{"compound": "cubic BaMn7O12", "space_group": "Im-3, #204", "method": "ML-r2SCAN meta-GGA", "cohesive energy [eV/atom]": 5.2}